Estimated by a model fitted to DFT

4H-SiC (P63mc), chlorine–aluminum defect pair (Cl_C–Al_Si); ML-DFT-HSE06; Eb (positive means attraction) for neutral pair from neutral constituents 3.68 eV